# Properties predicted by machine learning for possibly hypothetical materials

Formula; Space group; Case; Method; Remark; Result
amorphous silicon boron oxynitride (B/(Si+B) = 0.06, N/(N+O) = 0.41); -; -; ML-r²SCAN; a learned potential made the glass; low-frequency dielectric constant 5.50
BaMgF4; Cmc21; (100) surface, from the bulk band edges; ML-r²SCAN; -; ionisation energy 7.54 eV